Rough figures, taken from calculations and perturbed at random

## Mo, B_i, bcc
approximate r2SCAN results
activation energy for migration (in all three dimensions): 1.02 eV

## orthorhombic Si2N2O, extra, interstitial H atom paired with a H atom at an interstitial site
approximate HSE06 results
binding energy when E_F lies at the valence band's top: -0.77 eV

## 2H-AlN, Be_Al-H_i complex
approximate HSE06 results
ε(0/-2) referenced to the valence band edge: 4.66 eV

## germanium, single N atom replacing Ge in the first coordination shell of Ga substituting for Ge
approximate HSE06 results
binding energy (positive if they attract) (between neutral defects): 1.12 eV